Surrogate-model predictions

ML-HSE06 hybrid DFT predicts that the complex formed by a nitrogen interstitial defect and a fluorine interstitial defect in monoclinic hafnium(IV) oxide has an association energy (energy cost of separating the pair) for F_i[0] + N_i[2+] ⇌ (F_i–N_i)[2+] of 1.42 eV. ML-predicted HSE06 hybrid DFT gives the complex formed by a nitrogen interstitial defect and a boron substitutional on silicon in 4H-carborundum in P63mc an association energy (energy cost of separating the pair) for neutral pair from neutral constituents of 2.94 eV. ML-estimated HSE06 hybrid DFT gives Sc on Si's site next to a vacancy of O in alpha-quartz SiO2 in P3221 an association energy (energy cost of separating the pair) for Sc_Si[-] + V_O[2+] ⇌ (Sc_Si–V_O)[+] of 3.88 eV. ML-predicted HSE06 hybrid DFT gives the complex formed by a chromium interstitial defect and a potassium substitutional on zirconium in m-zirconium(IV) oxide an association energy (energy cost of separating the pair) for K_Zr[-] + Cr_i[3+] ⇌ (K_Zr–Cr_i)[2+] of 1.14 eV. ML-HSE06 hybrid DFT gives the complex formed by an iron interstitial defect and a chlorine interstitial defect in gallium mononitride an association energy (energy cost of separating the pair) for Cl_i[+] + Fe_i[+] ⇌ (Cl_i–Fe_i)[2+] of 0.07 eV. ML-HSE06 hybrid DFT predicts that the complex formed by a silicon substitutional on sulfur and a selenium substitutional on sulfur in 2H-moly disulfide (remark: shallow levels aren't counted) has a (0/-) charge transition level above the VBM of 0.8 eV. ML-predicted HSE06 hybrid DFT predicts that interstitial vanadium diffusion in zircon-type ZrSiO4 (q=+2) has a migration barrier of 0.92 eV. ML-estimated r2SCAN meta-GGA predicts that oxygen-vacancy-assisted migration of oxygen-site silicon in corundum aluminum(III) oxide (q=+2) has a migration barrier of 2.77 eV. ML-estimated HSE06 hybrid DFT predicts that Mg on Ge's site next to Nb on Ge's site in rutile GeO2 in P42/mnm has an association energy (energy cost of separating the pair) for Mg_Ge[0] + Nb_Ge[+] ⇌ (Mg_Ge–Nb_Ge)[+] of 0.5 eV. ML-HSE06 hybrid DFT predicts that the complex formed by a rhenium substitutional on indium and a beryllium substitutional on indium in bixbyite diindium trioxide (remark: shallow levels aren't counted) has a (2+/+) charge transition level above the VBM of 2.29 eV. ML-predicted HSE06 hybrid DFT predicts that the complex formed by a zirconium substitutional on aluminum and a tin substitutional on aluminum in aluminium nitride (remark: shallow levels aren't counted) has a (-/2-) charge transition level above the VBM of 5.36 eV. ML-HSE06 hybrid DFT predicts that the complex formed by a silicon substitutional on oxygen and a scandium substitutional on tin in cassiterite (tin(IV) oxide) has an association energy (energy cost of separating the pair) for neutral pair from neutral constituents of 2.48 eV. surrogate HSE06 hybrid DFT predicts that Ca on Si's site next to interstitial H in beta-Si3N4 in P63/m has an association energy (energy cost of separating the pair) for Ca_Si[2-] + H_i[-] ⇌ (Ca_Si–H_i)[3-] of -0.7 eV. ML-predicted HSE06 hybrid DFT predicts that S on Si's site next to interstitial Cr in diamond cubic Si in Fd-3m has an association energy (energy cost of separating the pair) for S_Si[+] + Cr_i[+] ⇌ (S_Si–Cr_i)[2+] of 0.43 eV. ML-estimated HSE06 hybrid DFT gives Si on Zr's site next to Zn on Hf's site in HfZrO4 in Pc (an ordered alloy) an association energy (energy cost of separating the pair) for Si_Zr[+] + Zn_Hf[-] ⇌ (Si_Zr–Zn_Hf)[0] of 1 eV. ML-HSE06 hybrid DFT gives the complex formed by a titanium substitutional on yttrium and a hafnium substitutional on yttrium in cubic yttrium sesquioxide in Ia-3 an association energy (energy cost of separating the pair) for Hf_Y[-] + Ti_Y[-] ⇌ (Hf_Y–Ti_Y)[2-] of 0.08 eV.